Machine-learning estimates, not calculations

| Crystal | Functional | Remark | Work of separation [J m-2] |
|---|---|---|---|
| Cs(100) (Im-3m)/BeO(10-10) (P63mc) interface | estimated r2SCAN+rVV10 | this method failed a lab check: work of separation | 0.46 |
| P6/mmm NbAu2(10-11) on C2/c LaNbO4(110) | estimated r2SCAN+rVV10 | this method failed a lab check: work of separation | 1.17 |